Calculated results with some random noise added

Q: What does approximate HSE06 hybrid DFT give for carbon at the oxygen position neighboring tantalum at the hafnium position in monoclinic HfO2 (space group P21/c)?
A: The binding energy for neutral pair from neutral constituents (positive if bound) is 2.83 eV.

Q: What does approximate HSE06 hybrid DFT give for F on O's site next to interstitial F in bixbyite In2O3 (space group Ia-3) (remark: F_i can rearrange into a lower defect)?
A: The binding energy for n-type limit, EF = Ec (positive if bound) is 1.09 eV.

Q: What does approximate HSE06 hybrid DFT give for lanthanum at the hafnium position neighboring titanium at the hafnium position in monoclinic ordered Hf0.5Zr0.5O2 (space group Pc) (compositionally ordered alloy)?
A: The binding energy for EF = Ev + Eg/2 (positive if bound) is 0.34 eV.

Task: estimate the approximate HSE06 hybrid DFT result for fluorine at the oxygen position neighboring a missing gallium atom in β-Ga2O3 (space group C2/m) (remark: v_Ga can rearrange into a lower defect).
Answer: binding energy for (F_O–v_Ga)⁺ formed from F_O⁺ + v_Ga⁰ (positive if bound) 0.59 eV